* magnesium dimolybdate (MgMo<sub>2</sub>O<sub>7</sub>) (P2<sub>1</sub>): ML-r2SCAN meta-GGA largest shear thickness coupling k2 7.4 %